1. Cr4MgS8 (space group F-43m, No. 216): ML-r2SCAN meta-GGA degree of transport spin polarisation 99 %
2. Ni2FeHf3 (space group P4/mmm, No. 123): ML-r2SCAN meta-GGA degree of transport spin polarisation 22 %
3. Cr4La9SrSi3 (space group P-42m, No. 111): ML-r2SCAN meta-GGA degree of transport spin polarisation -6 %
4. GaCo2 (space group P63/mmc, No. 194): ML-r2SCAN meta-GGA degree of transport spin polarisation 75 %
5. AlInNi2Rh2Mn2 (space group P-4m2, No. 115): ML-r2SCAN meta-GGA degree of transport spin polarisation 67 %
6. LaMn2Ir3 (space group P6/mmm): ML-r2SCAN meta-GGA degree of transport spin polarisation 9 %
7. Ag9Co4 (space group I-43m, No. 217): ML-r2SCAN meta-GGA degree of transport spin polarisation 67 %
8. V5Cu3TaHf3 (space group P3m1, No. 156): ML-r2SCAN meta-GGA degree of transport spin polarisation -4 %
9. Pd3Ni5Fe5Mg2Hf5 (space group I4/mmm, No. 139): ML-r2SCAN meta-GGA degree of transport spin polarisation 34 %
10. NiSr (space group Cmcm, No. 63): ML-r2SCAN meta-GGA degree of transport spin polarisation 10 %
11. HfZn3Cu12Si2Hg8 (space group Pm, No. 6): ML-r2SCAN meta-GGA degree of transport spin polarisation 13 %
12. GaV6C4 (space group Cmcm, No. 63): ML-r2SCAN meta-GGA degree of transport spin polarisation -3 %